Estimates for ideal, clean interfaces

Cmcm ScGe(111) on Cmcm SrSn(010) by estimated r²SCAN+rVV10 => work per unit area to separate the interface into two free surfaces 1.05 J/m²
lanthanum tristannide (100)/titanium aluminide (001) by estimated r²SCAN+rVV10 => work per unit area to separate the interface into two free surfaces 3.24 J/m²
NbAu2(10-10)/tantalum arsenide (001) by estimated r²SCAN+rVV10 => work per unit area to separate the interface into two free surfaces 4.88 J/m²
Fm-3m HfB12(100) on Pm-3m LaSn3(100) by estimated r²SCAN+rVV10 => work per unit area to separate the interface into two free surfaces 2.18 J/m²
ScPt3(110)/KHoS2(0001) by estimated r²SCAN+rVV10 (remark: this method failed a lab check: work of separation) => work per unit area to separate the interface into two free surfaces 0.5 J/m²
nickel nitride (11-21)/titanium disilicide (010) [Cmcm] by estimated r²SCAN+rVV10 => work per unit area to separate the interface into two free surfaces 4.17 J/m²
titanium(0001)/strontium hydride (011) by estimated r²SCAN+rVV10 (remark: this method failed a lab check: work of separation) => work per unit area to separate the interface into two free surfaces 2 J/m²
ScPd3(111)/PrMg(111) by estimated r²SCAN+rVV10 => work per unit area to separate the interface into two free surfaces 2.92 J/m²
Nb5Se4(110)/Sr3Ti2O7(001) by estimated r²SCAN+rVV10 (remark: this method failed a lab check: work of separation) => work per unit area to separate the interface into two free surfaces 0.8 J/m²
ScPt3(111)/Ba3P2O8(0001) by estimated r²SCAN+rVV10 (remark: this method failed a lab check: work of separation) => work per unit area to separate the interface into two free surfaces 0.92 J/m²
HfW2(110)/cadmium(0001) by estimated r²SCAN+rVV10 => work per unit area to separate the interface into two free surfaces 2.71 J/m²
Ba3SnO(100)/PdCoO2(0001) by estimated r²SCAN+rVV10 => work per unit area to separate the interface into two free surfaces 3.88 J/m²